formula	symmetry	method	bare plasma frequency ωpl [eV]
LaMgCuPd3	Pmma	ML-r²SCAN	3.67
Cr12FeZn	Pmma	ML-r²SCAN	1.85